Calculated results with some random noise added

At the approximate r²SCAN level, aluminum interstitial migration in α-quartz silicon dioxide (P3221) (charge state +3) shows a migration energy barrier along the [0 0 1] direction of 0.27 eV.
At the approximate r²SCAN level, arsenic interstitial migration in hexagonal lanthanum(III) oxide (P-3m1) (charge state +3) (remark: The lowest form's or the saddle's largest moves, in the smaller cell and then in HSE06, add up to over 0.8 Å, so HSE06's value is less sure) shows an E_mig within the (0 0 1) plane of 2.33 eV.
At the approximate HSE06 level, oxygen-vacancy-assisted migration of oxygen-site chlorine in garnet Y3Al5O12 (Ia-3d) (charge state +3) shows a migration barrier in all three dimensions of 2.61 eV.
According to approximate r²SCAN, tin interstitial migration in ordered zinc-blende In0.5Ga0.5As (P-4m2) (charge state +2) (remark: In r2SCAN a form with the displaced host atom further from the guest, or the host further rearranged, lies up to 0.1 eV below the lowest compact form) has an E_mig within the (0 0 1) plane of 1.06 eV.
At the approximate r²SCAN level, Al migration by the interstitial mechanism in ZnTe (F-43m) (zinc-blende, charge +3) (remark: In r2SCAN a form with the displaced host atom further from the guest, or the host further rearranged, lies up to 0.5 eV below the lowest compact form) shows a migration barrier in all three dimensions of 1.1 eV.
At the approximate r²SCAN level, germanium interstitial migration in zircon-type ZrSiO4 (I41/amd) (charge state +4) (remark: r2SCAN's barrier changed by +0.51 eV from the smaller supercell to the larger, so it may not be converged in the cell's size) shows a migration energy barrier along the [0 0 1] direction of 1.46 eV.
According to approximate r²SCAN, F migration by the interstitial mechanism in Ga2O3 (C2/m) (β-phase, charge -1) has a migration energy barrier along the [0 1 0] direction of 0.26 eV.
At the approximate HSE06 level, indium interstitial migration in bulk 2H-tungsten disulphide (P63/mmc) (charge state +1) (remark: r2SCAN's barrier changed by -0.28 eV from the smaller supercell to the larger, so it may not be converged in the cell's size) shows an E_mig within the (0 0 1) plane of 1.42 eV.
According to approximate HSE06, hafnium interstitial migration in wurtzite gallium(III) nitride (P63mc) (charge state +4) (remark: In r2SCAN a form with the displaced host atom further from the guest, or the host further rearranged, lies up to 0.2 eV below the lowest compact form) has an E_mig within the (0 0 1) plane of 1.48 eV.
At the approximate r²SCAN level, hydrogen interstitial migration in 4H-silicon carbide (P63mc) (charge state +1) shows an E_mig within the (0 0 1) plane of 0.03 eV.
At the approximate HSE06 level, oxygen-vacancy-assisted migration of oxygen-site sulfur in rutile germanium oxide (P42/mnm) (charge state 0) shows a migration barrier in all three dimensions of 3.64 eV.
According to approximate HSE06, Pd migration by the interstitial mechanism in WSe2 (P63/mmc) (bulk 2H, charge 0) has an E_mig within the (0 0 1) plane of 0.64 eV.
At the approximate r²SCAN level, arsenic interstitial migration in rhombohedral lithium tantalate (R3c) (charge state +5) (remark: The lowest form's or the saddle's largest moves, in the smaller cell and then in HSE06, add up to over 0.8 Å, so HSE06's value is less sure) shows a migration barrier in all three dimensions of 3.28 eV.
At the approximate r²SCAN level, tantalum-vacancy-assisted migration of tantalum-site platinum in WC-type tantalum mononitride (P-6m2) shows an E_mig within the (0 0 1) plane of 3.54 eV.
At the approximate r²SCAN level, tungsten interstitial migration in polar orthorhombic hafnium dioxide (Pca21) (charge state +2) shows a migration energy barrier along the [1 0 0] direction of 2.98 eV.
According to approximate HSE06, hydrogen interstitial migration in bixbyite yttrium(III) oxide (Ia-3) (charge state -1) (remark: The lowest form's or the saddle's largest moves, in the smaller cell and then in HSE06, add up to over 0.8 Å, so HSE06's value is less sure) has a migration barrier in all three dimensions of 1.72 eV.